# Learned estimates of DFT results (not simulated directly)

According to ML-r²SCAN, the (111) surface plane of Ca2ZnP2 (Cmc2_1) has a surface energy per unit area of 0.82 J/m2.
At the ML-r²SCAN level, a neutral missing N atom in Sc7BN8 (Cm) (in the nitrogen-rich limit) shows an E_f of 2.48 eV.
At the ML-r2SCAN with HSE06 band edges level, a substitutional B dopant in silicon (Cmcm) (remark: further charges may be stable) shows a trap level E_t − E_v (+/0) of 0.01 eV.
At the ML-r2SCAN with HSE06 band edges level, ErPt2 on 6H-SiC(0001) (remark: this method failed a lab check; 4f levels left out) shows an n-type Schottky barrier height of 1.42 eV.
According to ML-r²SCAN, Ge37As35Te21Se7 glass (remark: a learned potential made the glass) has a low-frequency dielectric constant of 22.3.
At the ML-HSE06 + spin-orbit coupling level, the In0.375Ga0.625As/In0.9375Al0.0625As interface on a (001) InP substrate (remark: this method failed a lab check) shows a valence band lineup (In0.375Ga0.625As measured from In0.9375Al0.0625As) of -0.04 eV.
At the ML model of a learned potential level, amorphous La55Sb39Ti6 oxide shows a density of 5.42 g cm⁻³.
At the ML-r2SCAN+rVV10 level, a film of In (101) on KCl (001) (remark: this method failed a lab check) shows a reversible work per unit area to separate the interface into two free surfaces of 0.25 J/m2.
According to ML-r2SCAN+U and HSE06, In2AlCrO6 (R3) has a static dielectric constant of 11.9.
According to ML-r²SCAN, PtAl6Ge2 (C2/m) has a r2SCAN plasma frequency of 5.27 eV.
According to ML-r2SCAN+rVV10, Mg2HfSi2O8 (C2/m) has a K_0 of 127 GPa.
According to ML-r2SCAN+U, AgCoFeF6 (P4/n) has a K_0 of 68 GPa.
According to an ML model of the study of a defect (r2SCAN, against HSE06's band edges), Nb replacing Sn in MgSnP2 (Pbam) (remark: further charges may be stable) has a formation energy of the defect with the Fermi level at mid-gap, under growth conditions that favour it of 2.39 eV.
According to ML-r²SCAN, CaNbWGa (P4mm) has an estimated band gap E_g of 0.00 eV.
At the ML-r²SCAN level, Na2CdSnSeS3 (P1) shows a static dielectric constant of 8.1.
According to ML-r2SCAN+rVV10, Cs2BeI4 (P21/m) (remark: without LO-TO splitting) has a highest Γ-point phonon frequency of 416 1/cm.
According to ML-r2SCAN+rVV10, the (001) surface plane of AlZr3S6 (C2/m) has a surface energy per unit area of 0.41 J/m2.
At the ML-r2SCAN+rVV10 level, amorphous Al41Ti38Y21 oxide (remark: a learned potential made the glass) shows a formation energy of -3.42 eV per atom.
According to ML-r2SCAN+rVV10, a film of Ni (001) on Ti-terminated TiB2 (0001) (remark: this method failed a lab check) has a reversible work per unit area to separate the interface into two free surfaces of 5.72 J/m2.
At the ML-r2SCAN with HSE06's shift level, Ge13Te42Se45 glass (remark: a learned potential made the glass; this method failed a lab check) shows an estimated E_Tauc of 0.93 eV.
According to ML-HSE06 + spin-orbit coupling, the In0.4375Ga0.5625Sb/InAs interface on a (001) CdTe substrate (remark: this method failed a lab check) has a conduction band lineup (InAs measured from In0.4375Ga0.5625Sb) of -0.65 eV.
At the ML-r²SCAN level, amorphous Ga69Zn31 oxide (remark: a learned potential made the glass) shows a low-frequency dielectric constant of 11.6.
According to ML-HSE, Gd3UO7 (Cmcm) has a high-frequency dielectric constant of 4.20.
At the ML model of a dielectric-dependent hybrid + spin-orbit coupling level, the β-Al0.25In0.5Ga1.25O3/β-Al0.75In0.5Ga0.75O3 interface on a (010) β-Al1.25Ga0.75O3 substrate (remark: this method failed a lab check) shows a conduction band lineup (β-Al0.75In0.5Ga0.75O3 measured from β-Al0.25In0.5Ga1.25O3) of 0.28 eV.